Neural-network predictions for materials that may not exist (not calculations):

trigonal BaAsSbO6 (space group P-31c) by ML-HSE06 → electronic polarisability 12.8 Å³ per formula unit
orthorhombic MnAlCo2CuNi (space group Pmmm) by ML-r²SCAN → interband ε2 (3 eV) 12.8
triclinic C4H5ON2Br (space group P-1) by ML-r²SCAN → cohesive energy with spin-orbit coupling 4.43 eV/atom
TeSO6 (space group P-1) by ML-r²SCAN → cohesive energy with spin-orbit coupling 3.77 eV/atom
CrZr3Sn2(PS4)6 (space group R3) by ML-r2SCAN+U → magnetisation 0.031 T
ZnSeTe (Te content 12.5%)–InGaP (In content 25%) heterointerface, coherently strained to (110)-oriented Ge by ML-HSE06 with spin–orbit coupling → predicted second layer's gap 1.93 eV
tetragonal Cs3GdF6 (space group I4/m) by ML-r²SCAN → elastic constant (C11) 48 GPa
tetragonal Ru5In4Sn (space group P4/mmm) by ML-r²SCAN → interband ε2 (0.5 eV) 26.2
tetragonal Sc3Cu4Si4C3 (space group I4/mmm) by ML-r²SCAN → Debye temperature 571 K
orthorhombic PdHg2 (space group Cmmm) by ML-r2SCAN+rVV10 → net moment 0.000 μB per atom
orthorhombic LiBa2PaSe5 (space group Immm) by ML-r2SCAN+rVV10 → volume 30.2 Å³ per atom
hexagonal TaPtMg (space group P63/mmc) by ML-r²SCAN → width of hyperbolic range 0.000 eV
W5Se9S6 (space group Cmc21) by ML-HSE06 → predicted least direct gap 1.79 eV
hexagonal Hf4Ga3 (space group P6/mmm) by ML-r²SCAN → elastic constant (C33) 270 GPa
Mn2Pd4ZnSn (space group Fmm2) by ML-r²SCAN → interband ε2 (0.5 eV) 61
triclinic AgTe2Se4 (space group P-1) by ML-r2SCAN+rVV10 → reflectance (650 nm) 54.9 %